Q: What does ML-HSE06+SOC give for GaP0.375Sb0.625/In0.125Al0.875As0.8125P0.1875 on InP(001) (remark: this method failed a lab check)?
A: The conduction-band edge of In₀.₁₂₅Al₀.₈₇₅As₀.₈₁₂₅P₀.₁₈₇₅ above that of GaP₀.₃₇₅Sb₀.₆₂₅ is -0.12 eV.

Task: estimate the ML-r2SCAN result for the Pd host with N solute at T = 450 K.
Answer: Gibbs free energy of grain boundary segregation -0.41 eV

Task: estimate the ML-r2SCAN result for Sr₂GeSe₄(210) (space group No. 62).
Answer: surface energy γ 0.44 J/m2

Q: What does ML-r2SCAN+D3 give for Ge₄₅Si₁₇As₁₁Te₂₇ glass (remark: a learned potential made the glass)?
A: The estimated gap without tail states is 1.15 eV.

Task: estimate the ML-r2SCAN result for Ba₆Ag₂₁Ge₂Pt₁₄Rh₃₆ (space group No. 194).
Answer: unscreened plasma frequency 2.65 eV

Q: What does ML-r2SCAN give for the Ir host with La solute at T = 450 K?
A: The Gibbs free energy of grain boundary segregation is -2.18 eV.

Task: estimate the ML-r2SCAN result for Li₂Zr₅N₇ (space group No. 139).
Answer: estimated electronic band gap 0.00 eV

Q: What does ML-r2SCAN+rVV10 with HSE06 band edges give for cubic BAs (100) covered by cubic LiCl (100)?
A: The valence-band edge of LiCl above that of BAs is -3.01 eV.

Task: estimate the ML-optB86b-vdW result for Zr₂RhAs₆ (space group No. 12).
Answer: E_f -0.67 eV per atom

Q: What does ML-r2SCAN give for V₇CrNi₈Os₈ (space group No. 62)?
A: The shear modulus is 134 GPa.

Task: estimate the ML-r2SCAN on a learned potential's paths result for N vacancy (V_N) diffusion in cubic InN (ion charge: -3, path: the easiest).
Answer: migration barrier 2.04 eV

Q: What does ML-r2SCAN with HSE06's shift give for 27.4Al₂O₃·39.5TiO₂·33.1WO₃ glass (remark: a learned potential made the glass; this method failed a lab check)?
A: The estimated Eg (Tauc) is 4.15 eV.

Q: What does ML-r2SCAN give for non-crystalline Fe₅₂Mo₂₁B₂₇ (remark: a learned potential made the glass)?
A: The mass density is 7.89 g cm⁻³.

Q: What does ML-HSE06+SOC give for the AlSb₀.₅As₀.₅/Al₀.₄₃₇₅In₀.₅₆₂₅As interface, pseudomorphic on GaSb(001) (remark: this method failed a lab check)?
A: The valence-band edge of AlAs₀.₅Sb₀.₅ above that of In₀.₅₆₂₅Al₀.₄₃₇₅As is 0.12 eV.

Task: estimate the ML-HSE06 result for Si₀.₅₃Y₀.₁₉Mg₀.₁₉Ti₀.₀₉O₁.₀₂₅N₀.₄₆ glass (remark: a learned potential made the glass).
Answer: estimated energy gap including band tails 3.55 eV

Q: What does ML-r2SCAN+rVV10 give for monolayer α-In2Se3 (tetrahedral In down) on Os(0001)?
A: The unrelaxed work of separation W_sep is 2.60 J/m2.

Task: estimate the ML-HSE06 result for Sr₃(SbO₄)₂(010) (space group No. 70) (from the bulk band edges).
Answer: ionization potential (IP) 5.93 eV

Task: estimate the ML-r2SCAN+rVV10 result for amorphous S81Ta9Hf6B4 oxynitride with 22% N (remark: a learned potential made the glass).
Answer: mass density 3.80 g cm⁻³

Q: What does ML-r2SCAN+U give for Ni₈O₉ (space group No. 162)?
A: The incompressibility is 187 GPa.

Q: What does ML-HSE06 give for BaNaSF(101) (space group No. 129) (from the bulk band edges)?
A: The ionization potential (IP) is 4.85 eV.

Q: What does ML-r2SCAN and HSE06 give for K3Sc(BO3)2 (space group P-3m1)?
A: The static k value is 8.4.

Task: estimate the ML-r2SCAN+rVV10 result for Cs₃Tl₃SrBr₈(0001) (space group No. 166).
Answer: ionization potential (IP) 5.62 eV

Q: What does ML-HSE06 give for CsRbMgGeTe₄(011) (space group No. 23) (from the bulk band edges)?
A: The ionization potential (IP) is 4.55 eV.

Q: What does ML-r2SCAN+rVV10 give for Hf₀.₅₁Zr₀.₂₉Lu₀.₁₂Si₀.₀₈O₁.₂₉₃N₀.₄₃₁ glass (remark: a learned potential made the glass)?
A: The mass density is 8.03 g cm⁻³.

Q: What does ML-r2SCAN+rVV10 give for GaSe (0001) (P6₃/mmc) covered by rhombohedral CrBr₃ (0001) (remark: this method failed a lab check)?
A: The interfacial work of separation is 0.21 J/m2.

Task: estimate the ML-HSE06 result for TeO₃ (space group No. 57).
Answer: high-frequency dielectric constant 3.76

Q: What does ML-r2SCAN give for V₂RuHg(001) (space group No. 129)?
A: The WF is 4.39 eV.

Task: estimate the ML-r2SCAN result for LaB₆ (space group No. 221) (remark: without LO-TO splitting).
Answer: ω_max(Γ) 1245 cm^-1

Q: What does ML-r2SCAN with HSE06 band edges give for an Ag-site vacancy (VAg) in AgMgSiTe₃ (space group No. 162) (growth conditions giving the lowest defect formation energy) (remark: further charges may be stable)?
A: The defect formation enthalpy with the Fermi energy at midgap is -0.24 eV.

Q: What does ML-LDA give for HgMgCl4 (space group I-4)?
A: The incompressibility is 13.6 GPa.

Q: What does ML-PBEsol give for NaSrSn5Te3S8 (space group Pnma)?
A: The room-temperature resistivity is 108 uOhm cm.

Task: estimate the ML-r2SCAN result for LiSmF₄ (space group No. 62) (remark: without LO-TO splitting).
Answer: ω_max(Γ) 542 cm^-1